These calculated values have been blurred a little, so none is exact.

Note that the approximate r2SCAN segregation energy E_seg from the InP interior for interstitial Cu at the In0.5Al0.5As/InP(001) interface (0.72 × 10¹⁴ atoms per square centimeter) is about 0.03 eV.
The entry for the Si0.75Ge0.25-on-Si(001) heterojunction (remark: the alloy is an ordered stand-in) records the approximate HSE06 CBO (Si0.75Ge0.25 − Si) as -0.20 eV.
In approximate r2SCAN, the migration energy barrier along the [0 0 1] direction associated with P_i diffusion in α-quartz germanium dioxide (q = +5) is 2.73 eV.
With the approximate r2SCAN functional, the lowest site segregation energy ΔE_seg for Ag dissolved in W at 800 K works out to -1.82 eV.
The approximate HSE06 prediction for the complex binding energy (> 0 is attractive) for neutral defects of a nearest-neighbor V_O–N_O pair in wurtzite zinc oxide is about 0.97 eV.
Here the complex binding energy (> 0 is attractive) for neutral defects for a nearest-neighbor Zr_La–F_O pair in hexagonal lanthanum oxide (P-3m1) (remark: a level of F_O(0) may be missing; a level of Zr_La(0) may be missing) is given by approximate HSE06 as about 0.25 eV.
